Estimates for ideal, clean interfaces

compound; functional; remark; result
I41/amd Mo2N(001) on C2/m Ni3Sn4(001); ML-estimated r2SCAN+rVV10; -; ideal work of separation (W_sep) 2.53 J/m²
orthorhombic Ag2SeO4(011)/orthorhombic Zn2SnO4(010) [spinel (110)] interface; ML-estimated r2SCAN+rVV10; -; ideal work of separation (W_sep) 1.25 J/m²
P-62m TaN(10-11) on I-4 Cu2ZnSnS4(100); ML-estimated r2SCAN+rVV10; this method failed a lab check: work of separation; ideal work of separation (W_sep) 1.99 J/m²
orthorhombic ScGe(010)/cubic AlP(100) interface; ML-estimated r2SCAN+rVV10; this method failed a lab check: work of separation; ideal work of separation (W_sep) 1.88 J/m²
orthorhombic CoB(001)/tetragonal MgSiAs2(100) interface; ML-estimated r2SCAN+rVV10; this method failed a lab check: work of separation; ideal work of separation (W_sep) 2.51 J/m²
P63mc GaN(10-10) on Cmc21 Ge2ON2(010); ML-estimated r2SCAN+rVV10; -; ideal work of separation (W_sep) 3.42 J/m²
R-3m TlErS2(0001) on Cmc21 Cs2Se3(110); ML-estimated r2SCAN+rVV10; -; ideal work of separation (W_sep) 0.3 J/m²
orthorhombic SrRuO3(010)/C15 ZrW2(110) interface; ML-estimated r2SCAN+rVV10; -; ideal work of separation (W_sep) 4.82 J/m²
Ir(001) bonded to Ta2C(0001); ML-estimated r2SCAN+rVV10; this method has passed no lab check, and failed one on pairs that react; separation work 7.35 J/m²
Pm-3m Ni3Si(100) on P63/mmc Ti(0001); ML-estimated r2SCAN+rVV10; -; ideal work of separation (W_sep) 5.77 J/m²
monoclinic CuAl(001)/orthorhombic ScSi(010) interface; ML-estimated r2SCAN+rVV10; -; ideal work of separation (W_sep) 2.65 J/m²
P-31m SrSb2O6(10-11) on Cmcm Ta3N5(001); ML-estimated r2SCAN+rVV10; -; ideal work of separation (W_sep) 2.26 J/m²